Machine-learning estimates, not calculations

ML-predicted r2SCAN+rVV10 gives a Sm(0001)/LaCuO₂(01-12) junction (remark: this method failed a lab check: work of separation) a work per unit area to separate the interface into two free surfaces of 1.65 J/m^2.
ML-predicted r2SCAN+rVV10 predicts that Pd(001)/SiO₂(100) (rutile structure) (remark: this method failed a lab check: a work of adhesion's change between two substrates) has a reversible work per unit area to separate the interface into two free surfaces of 0.52 J/m^2.
ML-predicted r2SCAN+rVV10 gives a Zr₃Te(110)/Cu₃VSe₄(110) junction (remark: this method failed a lab check: work of separation) a work per unit area to separate the interface into two free surfaces of 2.78 J/m^2.
ML-predicted r2SCAN+rVV10 gives a CuMnAs(001)/Co₂B(211) junction a work per unit area to separate the interface into two free surfaces of 3.59 J/m^2.
ML-predicted r2SCAN+rVV10 gives a Re(0001)/AlO₂H(100) junction (remark: this method failed a lab check: work of separation) a work per unit area to separate the interface into two free surfaces of 0.58 J/m^2.
ML-predicted r2SCAN+rVV10 predicts that a LiTl(111)/CuAl₂(110) junction has a work per unit area to separate the interface into two free surfaces of 1.75 J/m^2.
ML-predicted r2SCAN+rVV10 predicts that a Cu₂CdSiTe₄(103)/TmNiSb(110) junction has a work per unit area to separate the interface into two free surfaces of 1.38 J/m^2.
ML-predicted r2SCAN+rVV10 gives a TaP(001)/MgAl₂Se₄(0001) junction (remark: this method failed a lab check: work of separation) a work per unit area to separate the interface into two free surfaces of 1.63 J/m^2.
ML-predicted r2SCAN+rVV10 predicts that a Re(0001)/Lu₂Ti₂O₇(100) junction (remark: this method failed a lab check: work of separation) has a work per unit area to separate the interface into two free surfaces of 1.27 J/m^2.
ML-predicted r2SCAN+rVV10 gives P213 RhSi(100) on Fm-3m PbS(100) (remark: this method failed a lab check: work of separation) a work per unit area to separate the interface into two free surfaces of 1.07 J/m^2.
ML-predicted r2SCAN+rVV10 gives a LaS(100)/MoP(10-10) junction a work per unit area to separate the interface into two free surfaces of 2.35 J/m^2.
ML-predicted r2SCAN+rVV10 gives a CaSO₄(010)/SiC(100) [F-43m] junction a work per unit area to separate the interface into two free surfaces of 0.8 J/m^2.